Neither calculated nor measured, every value below is a machine-learned model's estimate of what the named method would find. Some random noise has been added.

Based on surrogate HSE06, the total vacancy-dopant binding energy for a single TeMgV defect in germanium (remark: all defects neutral) is estimated at 4.21 eV.
Applied to a single Se4V defect in germanium with the Pt_i defect attached, surrogate HSE06 gives the sequential binding energy (energy with which the preformed neutral cluster holds one further neutral interstitial) as 1.6 eV.
Using surrogate HSE06, we find that the interstitial-to-cluster binding energy for a single N interstitial held at a vacant site bordered by two C in substitutional positions in germanium (remark: all defects neutral) is 3.8 eV.
In the surrogate HSE06 description of a pair of adjacent defects in Si (Fd-3m) comprising the Sr-on-Si substitution and Mo at a site normally held by Si, the neutral-state binding energy is about 2.6 eV.
Note that the surrogate HSE06 defect-defect binding energy for Si with interstitial Ag sitting right next to an extra Ru atom between lattice sites (remark: all defects neutral) is about 0.4 eV.
Going by surrogate HSE06, the defect-pair binding energy (all species neutral, positive for attraction) for La occupying one Ge site and Ca on the Ge sublattice in adjacent positions in the SiGe, ordered as zinc blende (the real alloy is random) lattice should be 1.5 eV.
The surrogate HSE06 result for the vacancy-dopant cluster binding energy (amount by which the neutral cluster lies below all its isolated neutral parts) of a cluster of one Mg and one Al substituted next to a vacancy in germanium is about 2.09 eV.
Entry for a pair of adjacent defects in germanium comprising an extra Hf atom between lattice sites and Zr occupying one Ge site (remark: all defects neutral): surrogate HSE06 defect-defect binding energy = 1.94 eV.
